# A fitted model's guesses for real and hypothetical materials (not first-principles results)

We ran an ML model of the study of adsorption in HSE06+D4 (starting from r2SCAN's structures) on the (001) surface of SrAg3Ga2 (Cmcm) and found that its adsorption energy E_ads of CO calculated using HSE06 with the D4 dispersion correction is -0.79 eV. When amorphous SiO2/HfO2 with a mixed-oxide dipole layer (75% Nb, 25% Ge) is calculated with ML-r2SCAN (remark: a learned potential made the glass; this method failed a lab check; the HfO2 is largely crystalline), the Vth change is -0.188 V. We ran ML-r2SCAN on the (112) surface of Mg4NiSi (Cmce) and found that its E_vac − E_F is 3.75 eV. When a stack of two Nb2FeSe6 monolayers is calculated with ML-r2SCAN+rVV10 (remark: this method failed a lab check), the separation work is 0.349 J/m2.